# ML estimates for possibly hypothetical materials (not simulated directly)

Compound & Method & Remark & Average coordination number Z \\
\hline
Ge₂₇Sb₄₉Hf₂₄ glass & ML-r2SCAN+rVV10 & a learned potential made the glass & 6.2 \\
glassy Ni₇₈B₁₀Ti₉Zr₃ & ML-r2SCAN meta-GGA & a learned potential made the glass & 12.0 \\
glassy Co₈₅B₁₁W₄ & ML-r2SCAN meta-GGA & a learned potential made the glass & 12.4 \\
Sb₅₇Se₁₈Te₂₅ glass & ML-r2SCAN+rVV10 & a learned potential made the glass & 2.8 \\
amorphous Sn7Se62S31 & ML-r2SCAN+rVV10 & a learned potential made the glass & 2.1 \\
Ge₄₆Sb₁₇Se₂₂Te₁₅ glass & ML-r2SCAN+rVV10 & a learned potential made the glass & 3.1 \\
Zr₈₄N₁₆ glass & ML-r2SCAN meta-GGA & a learned potential made the glass & 11.5 \\
amorphous S28Ge43Se29 & ML-r2SCAN+rVV10 & a learned potential made the glass & 2.8 \\